Calculated results with some random noise added

With approximate HSE06, we obtain for the V_Hf-Liᵢ complex in m-HfO₂ (remark: the atom fills the vacancy) an ε(−1/−3) − Ev of 1.72 eV.